Machine-learning estimates, not calculations

{"compound": "monoclinic HfO2", "system": "Sr_Hf-K_i pair", "method": "surrogate HSE06", "remark": "shallow levels aren't counted", "ε(+1/-1) measured down from the conduction band edge [eV]": 4.63}
{"compound": "HfZrO4", "space_group": "Pc", "system": "nearest-neighbour configuration of the Mn interstitial and Cd at a site normally held by Hf, an ordered alloy", "method": "ML-predicted HSE06", "remark": "shallow levels aren't counted", "distance of the +5/+4 level below the conduction band [eV]": 5.34}